Mg-Rh-Pt compound Mg2RhPt9 [#123]
functional: ML-r2SCAN
ρ × λ (worst axis): 16.8 ×10⁻¹⁶ Ω m²

Ca-Ag-Au-Zn compound Ca2AgAu4Zn3 [#65]
functional: ML-r2SCAN
ρ × λ (worst axis): 18.0 ×10⁻¹⁶ Ω m²